Estimates, from a fitted model

Table. ML-estimated formation enthalpy [eV/atom].
MgRb is 0.06
Tl₂GeF₆ (thallium hexafluorogermanate) is -2.35
Na₅Ge₃SeN₃O₆ is -1.37
Ga₂NaO₄ is -2.15
AuHf is -0.59
Eu2O6W is -3.09
Sr₃Ce₃Y₂Si₂O₁₆ is -3.60
Ni5Sn3 is -0.29